Surrogate-model predictions

Q: What does ML-r2SCAN+rVV10 give for the TiGa3(112) (I4/mmm)/Ir(110) (Fm-3m) interface?
A: The work of separation per unit area is 4.65 J/m².

Q: What does ML-r2SCAN+rVV10 give for I4/mcm Zr2Ni(110) on I4122 CdAs2(100) (remark: this method failed a lab check: work of separation)?
A: The work of separation per unit area is 3.36 J/m².

Q: What does ML-r2SCAN+rVV10 give for the Ge(110) (Fd-3m)/Ca3WO6(10-1) (P21/c) interface?
A: The work of separation per unit area is 1.24 J/m².

Q: What does ML-r2SCAN+rVV10 give for the CoO(100) (Fm-3m)/CaHCl(001) (P4/nmm) interface?
A: The work of separation per unit area is 0.42 J/m².

Q: What does ML-r2SCAN+rVV10 give for the Pt2B(10-10) (P63/mmc)/V(110) (Im-3m) interface?
A: The work of separation per unit area is 5.47 J/m².

Q: What does ML-r2SCAN+rVV10 give for the MgAg(110) (Pm-3m)/GaSe(0001) (P63/mmc) interface (remark: this method failed a lab check: work of separation)?
A: The work of separation per unit area is 0.4 J/m².

Task: estimate the ML-r2SCAN+rVV10 result for the Ti2C(110) (Fd-3m)/Mo3B2(110) (P4/mbm) interface.
Answer: work of separation per unit area 6.35 J/m²

Q: What does ML-r2SCAN+rVV10 give for the Fe2B(101) (I4/mcm)/Ni3Sn4(100) (C2/m) interface?
A: The work of separation per unit area is 3.48 J/m².

Task: estimate the ML-r2SCAN+rVV10 result for the BaNb4O6(001) (P4/mmm)/Sc2O2S(0001) (P63/mmc) interface (remark: this method failed a lab check: work of separation).
Answer: work of separation per unit area 1.27 J/m²

Q: What does ML-r2SCAN+rVV10 give for K(110) on SrVO3(110) (cubic perovskite structure) (remark: this method has passed no lab check, and failed one on pairs that react)?
A: The interface separation energy is 0.83 J/m².

Q: What does ML-r2SCAN+rVV10 give for Pmmn Cu3Sn(001) on P21/c Pd7Se2(001)?
A: The work of separation per unit area is 2.48 J/m².

Task: estimate the ML-r2SCAN+rVV10 result for the Ta(100) (Im-3m)/Ti3Al(10-10) (P63/mmc) interface.
Answer: work of separation per unit area 4.01 J/m²

Q: What does ML-r2SCAN+rVV10 give for the Nb3Au(111) (Pm-3n)/GaP(111)A (F-43m) interface (remark: this method failed a lab check: work of separation)?
A: The work of separation per unit area is 3.48 J/m².

Q: What does ML-r2SCAN+rVV10 give for the TiGa3(112) (I4/mmm)/InBi(102) (P4/nmm) interface?
A: The work of separation per unit area is 1.13 J/m².

Q: What does ML-r2SCAN+rVV10 give for the Bi12SiO20(110) (I23)/AlF3(10-14) (R-3c) interface?
A: The work of separation per unit area is 0.9 J/m².

Q: What does ML-r2SCAN+rVV10 give for the GaPO4(0001) (P3121)/GaSe(0001) (P63/mmc) interface?
A: The work of separation per unit area is 0.33 J/m².